Estimated by a model fitted to DFT

crystal, functional, remark, W_sep [J m-2]
ZnS(111)B [F-43m] covered by MgPd(111) [Pm-3m], estimated r2SCAN+rVV10, this method failed a lab check: work of separation, 1.74
F-43m ZnTe(100) on Pa-3 RuSe2(100), estimated r2SCAN+rVV10, -, 0.99
TiAl3(101) [I4/mmm] covered by LaZn5(0001) [P6/mmm], estimated r2SCAN+rVV10, -, 3
LaLuO3(100) [Pnma] covered by ThRh3(110) [Pm-3m], estimated r2SCAN+rVV10, this method failed a lab check: work of separation, 2.32
Sr2SnS4(100) [Ama2] covered by LiCl(100) [Fm-3m], estimated r2SCAN+rVV10, -, 0.34
I4/mmm Pt2Si(100) on F-43m TiCoSb(110), estimated r2SCAN+rVV10, this method failed a lab check: work of separation, 3.23
Y2C(0001) [R-3m] covered by Ta(111) [Im-3m], estimated r2SCAN+rVV10, -, 2.51
RbTmS2(10-14) [R-3m] covered by IrAs3(110) [Im-3], estimated r2SCAN+rVV10, -, 0.95
Pm-3n W(110) on Ia-3 Lu2O3(110), estimated r2SCAN+rVV10, this method failed a lab check: work of separation, 2.4
NiSb2(101) [Pnnm] covered by Ni3S2(10-11) [R32], estimated r2SCAN+rVV10, -, 0.98
F-43m ZnSe(110) on Fm-3m KI(110), estimated r2SCAN+rVV10, -, 0.28
AgYTe2(100) [P-42_1m] covered by Ag2BaSnSe4(001) [I222], estimated r2SCAN+rVV10, -, 0.51
P-3m1 Sb2Te(0001) on R-3m Al4C3(0001), estimated r2SCAN+rVV10, this method failed a lab check: work of separation, 0.42
GaS(0001) [P6_3/mmc] covered by MoB(001) [I4_1/amd], estimated r2SCAN+rVV10, this method failed a lab check: work of separation, 0.8
SrPd2(110) [Fd-3m] covered by TaN(10-11) [P-6m2], estimated r2SCAN+rVV10, -, 3.21
Fm-3m Co2FeAl(110) on C2/m TiO(201), estimated r2SCAN+rVV10, -, 3.07